These calculated values have been blurred a little, so none is exact

zircon-type HfSiO4, nearest-neighbour configuration of a single P atom replacing Si and Y occupying one Hf site
functional: approximate HSE06
charge transition level (+1/0) below the conduction band minimum: 6.68 eV

monoclinic ZrO2 (space group P21/c), Nb on the Zr sublattice and a vacancy on the O sublattice side by side
functional: approximate HSE06
-1/-2 transition level relative to the CBM (downward): 0.16 eV

bulk hexagonal BN, Si on the B sublattice immediately neighbouring one Si atom in place of a host B atom
functional: approximate HSE06
+2/+1 transition level relative to the CBM (downward): 2.62 eV

zinc-blende GaSb (space group F-43m), vacancy of Ga next to interstitial H
functional: approximate HSE06
-1/-2 thermodynamic level below the CBM: 0.35 eV

wurtzite ZnO, Li_Zn-S_O complex
functional: approximate HSE06
remark: Li_Zn–S_O(+3) has rearranged away from the named sites; Li_Zn–S_O(+3) may not be converged
+3/+1 transition level relative to the CBM (downward): 1.94 eV

bixbyite Sc2O3, N_O substitution
functional: approximate HSE06
E_C − ε(0/-1): 3.82 eV

4H-SiC, B in place of one C atom paired with a C interstitial
functional: approximate HSE06
remark: B_C–C_i(+1) has rearranged away from the named sites
+1/-1 transition level relative to the CBM (downward): 0.36 eV

monoclinic HfO2, empty O lattice site in the first coordination shell of the Sr_Hf substitutional defect
functional: approximate HSE06
ε(0/-1) measured down from the conduction band edge: 1.09 eV

alpha-CaF2, nearest-neighbour pair of the O-on-F substitution and the F monovacancy
functional: approximate HSE06
-1/-2 transition level relative to the CBM (downward): 0.37 eV